Within ML-r²SCAN+rVV10, BaRa2Ag6Sn3Se12 [P1] is found to have an electron band mass of 0.239 mₑ.

Within ML-r²SCAN+U, Ca3Ni2Ge3O12 [C2/c, no. 15] is found to have a bulk modulus B0 of 129 GPa.